Estimated by a model fitted to DFT

[ML-predicted HSE06 hybrid DFT] α-Ge, substitutional silicon next to substitutional magnesium: Eb (Mg_{Ge}²⁻ + Si_{Ge}⁰ -> (Mg_{Ge}–Si_{Ge})²⁻, isolated defects minus complex) = -0.03 eV
[ML-predicted HSE06 hybrid DFT] monoclinic HfO2, native oxygen interstitial next to lithium incorporated on the hafnium sublattice: Eb (neutral pair from neutral constituents, isolated defects minus complex) = 1.75 eV
[ML-estimated HSE06 hybrid DFT] rhombohedral LaAlO3 [R-3c], Al on O's site next to As on Al's site: Eb (neutral pair from neutral constituents, isolated defects minus complex) = 2.06 eV
[estimated HSE06 hybrid DFT] quartz-type GeO2, zinc incorporated on the germanium sublattice next to sulfur incorporated on the oxygen sublattice (remark: shallow levels aren't counted): donor level (+/0) above Ev = 2.17 eV
[ML-estimated HSE06 hybrid DFT] 4H-SiC, scandium incorporated on the carbon sublattice next to boron incorporated on the carbon sublattice (remark: shallow levels aren't counted): double acceptor level (-/2-) above Ev = 2.49 eV
[surrogate HSE06 hybrid DFT] rocksalt MgO, yttrium incorporated on the magnesium sublattice next to sodium incorporated on the magnesium sublattice: Eb (EF at the VBM, isolated defects minus complex) = 0.15 eV
[ML-predicted r2SCAN meta-GGA] ZnS [F-43m], W migration by the vacancy mechanism, zinc-blende, on Zn's site, paired with a vacancy of Zn, charge -1: migration barrier = 1.91 eV
[ML-HSE06 hybrid DFT] rhombohedral LiTaO3 [#161], indium interstitial migration, rhombohedral, q = +1: migration barrier = 1.18 eV
[estimated HSE06 hybrid DFT] monoclinic Ga2O3, carbon at an interstitial site next to strontium incorporated on the gallium sublattice: Eb (Sr_{Ga}⁰ + C_{i}²⁺ -> (Sr_{Ga}–C_{i})²⁺, isolated defects minus complex) = 0.61 eV
[ML-HSE06 hybrid DFT] B4 ZnO, copper at an interstitial site next to boron incorporated on the zinc sublattice: Eb (B_{Zn}⁺ + Cu_{i}²⁺ -> (B_{Zn}–Cu_{i})³⁺, isolated defects minus complex) = -0.38 eV
[ML-predicted HSE06 hybrid DFT] bromellite (BeO), sodium at an interstitial site next to silicon incorporated on the oxygen sublattice: Eb (EF at midgap, isolated defects minus complex) = 1.77 eV
[ML-estimated HSE06 hybrid DFT] zincblende InP [#216], lithium at an interstitial site next to calcium incorporated on the indium sublattice: Eb (EF at the CBM, isolated defects minus complex) = 0.42 eV
[ML-estimated HSE06 hybrid DFT] h-BN, boron vacancy defect next to lanthanum incorporated on the boron sublattice: Eb (neutral pair from neutral constituents, isolated defects minus complex) = 4.34 eV
[surrogate HSE06 hybrid DFT] Si-I, nickel at an interstitial site next to cobalt at an interstitial site: Eb (Co_{i}⁺ + Ni_{i}⁰ -> (Co_{i}–Ni_{i})⁺, isolated defects minus complex) = 0.11 eV
[surrogate HSE06 hybrid DFT] HfSiO4 [I41/amd], Be on Hf's site next to Fe on Hf's site (remark: shallow levels aren't counted): triple acceptor level (2-/3-) above Ev = 2.33 eV
[ML-r2SCAN meta-GGA] cubic In2O3 [#206], diffusion of indium-site iron via indium vacancies, bixbyite, q = -2: migration barrier = 2.15 eV
[ML-predicted r2SCAN meta-GGA] GaP [F-43m], Si migration by the vacancy mechanism, zinc-blende, on Ga's site, paired with a vacancy of Ga, charge -2: migration barrier = 2.5 eV
[ML-HSE06 hybrid DFT] monoclinic ordered Hf0.5Zr0.5O2 [#7], oxygen vacancy defect next to antisite oxygen on the hafnium sublattice, chemically ordered alloy (remark: shallow levels aren't counted): transition level (0/2-) above Ev = 3.8 eV
[ML-predicted HSE06 hybrid DFT] Si2N2O [Cmc21], Mg on Si's site next to Mo on Si's site: Eb (neutral pair from neutral constituents, isolated defects minus complex) = 3.57 eV
[ML-HSE06 hybrid DFT] wurtzite GaN, chlorine incorporated on the nitrogen sublattice next to aluminum incorporated on the gallium sublattice: Eb (Al_{Ga}⁰ + Cl_{N}²⁺ -> (Al_{Ga}–Cl_{N})²⁺, isolated defects minus complex) = 0 eV
[estimated HSE06 hybrid DFT] tetragonal ZrSiO4 [#141], sodium incorporated on the silicon sublattice next to calcium incorporated on the zirconium sublattice (remark: shallow levels aren't counted): double acceptor level (-/2-) above Ev = 1.85 eV
[ML-predicted r2SCAN meta-GGA] rhombohedral Al2O3 [#167], diffusion of aluminum-site sodium via aluminum vacancies, corundum, q = -5: migration barrier = 2.51 eV
[ML-HSE06 hybrid DFT] monoclinic InGaZnO4 [#10], lanthanum incorporated on the gallium sublattice next to aluminum incorporated on the gallium sublattice, chemically ordered alloy: Eb (EF at midgap, isolated defects minus complex) = 0.08 eV
[estimated HSE06 hybrid DFT] tetragonal SrTiO3 [I4/mcm], Hf on Sr's site next to W on Sr's site (remark: shallow levels aren't counted): transition level (4+/3+) above Ev = 2.92 eV
[surrogate HSE06 hybrid DFT] alpha-quartz SiO2 [#154], nitrogen at an interstitial site next to hydrogen at an interstitial site (remark: shallow levels aren't counted): donor level (+/0) above Ev = 1.51 eV
[ML-r2SCAN meta-GGA] cubic GaAs [#216], tantalum interstitial migration, zinc-blende, q = 0: migration barrier = 1.63 eV
[estimated HSE06 hybrid DFT] monoclinic ZrO2 [#14], carbon at an interstitial site next to tantalum incorporated on the zirconium sublattice (remark: shallow levels aren't counted): transition level (5+/2+) above Ev = 2.62 eV
[surrogate r2SCAN meta-GGA] cubic Y2O3 [#206], vanadium interstitial migration, bixbyite, q = +3: migration barrier = 1.87 eV
[ML-r2SCAN meta-GGA] C [Fd-3m], Y migration by the interstitial mechanism, diamond-cubic, charge +1: migration barrier = 2.68 eV
[surrogate HSE06 hybrid DFT] ceria (CeO2) [Fm-3m], As on Ce's site next to interstitial Cl (remark: shallow levels aren't counted): transition level (4+/2+) above Ev = 0.43 eV
[ML-predicted HSE06 hybrid DFT] cuprite Cu2O, titanium incorporated on the copper sublattice next to indium incorporated on the copper sublattice: Eb (neutral pair from neutral constituents, isolated defects minus complex) = 0.19 eV
[ML-predicted HSE06 hybrid DFT] anatase TiO2 [I41/amd], F on O's site next to interstitial N (remark: shallow levels aren't counted): transition level (6+/4+) above Ev = 1.33 eV